ML estimates (not calculations)

[ML-r2SCAN] GdCuGe in P3m1: modulus of elasticity = 133 GPa